Formula, Theory, Remark, Work of adhesion [J/m2]
bilayer TaCoSe4, ML-r²SCAN+rVV10, this method failed a lab check, 0.345
bilayer FeCl2, ML-r²SCAN+rVV10, this method failed a lab check, 0.207
bilayer PtTeSe, ML-r²SCAN+rVV10, this method failed a lab check, 0.387
bilayer CrGeSe3, ML-r²SCAN+rVV10, this method failed a lab check, 0.286
bilayer PdI2O6, ML-r²SCAN+rVV10, this method failed a lab check, 0.803
bilayer YAgH2Se6, ML-r²SCAN+rVV10, this method failed a lab check, 0.289
bilayer TaMn2S2, ML-r²SCAN+rVV10, this method failed a lab check, 0.385
bilayer Cu3Se2O6Br2, ML-r²SCAN+rVV10, this method failed a lab check, 0.257
bilayer WSSe, ML-r²SCAN+rVV10, this method failed a lab check, 0.353
bilayer ThS2, ML-r²SCAN+rVV10, this method failed a lab check, 0.353
bilayer Cu2O, ML-r²SCAN+rVV10, this method failed a lab check, 0.409
bilayer La2Se2S, ML-r²SCAN+rVV10, this method failed a lab check, 0.315
bilayer AcS3, ML-r²SCAN+rVV10, this method failed a lab check, 0.304
bilayer PtSe, ML-r²SCAN+rVV10, this method failed a lab check, 0.582
bilayer ZnSO3(H2O), ML-r²SCAN+rVV10, this method failed a lab check, 0.365
bilayer TaCoTe3, ML-r²SCAN+rVV10, this method failed a lab check, 0.339